# A fitted model's guesses for known or invented materials (not first-principles results)

At the ML-r2SCAN level, the AlGaSb<sub>2</sub>(001)/Ru<sub>2</sub>Si interface shows an interfacial energy γ of 0.83 J/m2.
According to ML-r²SCAN+rVV10 with HSE06 band edges, antisite phosphorus on the selenium sublattice in HgPSe<sub>2</sub>S (P-1, triclinic) (in the growth that favours it most) (remark: further charges may be stable) has an energy of defect formation with the Fermi level at the gap centre of 0.96 eV.
At the ML-r²SCAN+rVV10 level, Os(0001) on Pt2Si(100) (ThH2 structure) (remark: this method failed a lab check) shows an interfacial work of separation of 4.05 J/m2.
According to ML-r²SCAN+rVV10, Rb<sub>4</sub>CdBr<sub>6</sub> (R-3c, rhombohedral) has an effective mass of a hole (m*<sub>h</sub>) of 8.6 mₑ.